film of gold(111) on magnesium tungstate (1̄11) by ML-r²SCAN+rVV10 with HSE06 band edges -> Schottky barrier height for electrons 1.20 eV
Rh(001) on YVO4(110) (zircon structure) by ML-r²SCAN+rVV10 with HSE06 band edges -> Schottky barrier height for electrons 0.69 eV
film of vanadium(110) on magnesium titanate (0001) by ML-r²SCAN+rVV10 with HSE06 band edges -> Schottky barrier height for electrons 0.44 eV
film of molybdenum(110) on cuprous oxide (111) by ML-r²SCAN+rVV10 with HSE06 band edges -> Schottky barrier height for electrons 0.98 eV
Na(110) on LiYF4(101) (scheelite structure) by ML-r²SCAN+rVV10 with HSE06 band edges -> Schottky barrier height for electrons 2.13 eV
film of beryllium(0001) on disilicon dinitride oxide (010) by ML-r²SCAN+rVV10 with HSE06 band edges -> Schottky barrier height for electrons 3.91 eV
film of platinum(111) on rutile-structured titanium dioxide (100) by ML-r²SCAN+rVV10 with HSE06 band edges -> Schottky barrier height for electrons 0.58 eV
film of sodium(110) on calcium stannate (001) by ML-r²SCAN+rVV10 with HSE06 band edges -> Schottky barrier height for electrons 0.21 eV
film of CuPd(110) on yttrium orthoaluminate (010) by ML-r²SCAN+rVV10 with HSE06 band edges -> Schottky barrier height for electrons 4.40 eV
NiAl(110) on Li3PO4(110) (lithiophosphate structure) by ML-r²SCAN+rVV10 with HSE06 band edges -> Schottky barrier height for electrons 4.49 eV
film of cobalt(0001) on sodium oxide (111) by ML-r²SCAN+rVV10 with HSE06 band edges -> Schottky barrier height for electrons 2.55 eV
Pt(111) on Si-ended La2SiO5(010) (X1 oxyorthosilicate structure) by ML-r²SCAN+rVV10 with HSE06 band edges -> Schottky barrier height for electrons 3.19 eV
Co(0001) on BaF2(111) (fluorite structure) by ML-r²SCAN+rVV10 with HSE06 band edges -> Schottky barrier height for electrons 3.29 eV
film of gold(111) on Zr-terminated calcium zirconate (010) by ML-r²SCAN+rVV10 with HSE06 band edges -> Schottky barrier height for electrons 2.96 eV
film of Cu₃Au(111) on zinc gallate (001) by ML-r²SCAN+rVV10 with HSE06 band edges -> Schottky barrier height for electrons 1.29 eV
AgMg(110) on SiC(11−20) (4H structure) by ML-r²SCAN+rVV10 with HSE06 band edges -> Schottky barrier height for electrons 1.62 eV